Estimated by a model fitted to DFT

ML-r2SCAN+rVV10 predicts that the Al(111)/Mo2N(001) interface has an ideal work of separation (W_sep) of 2.84 J/m^2.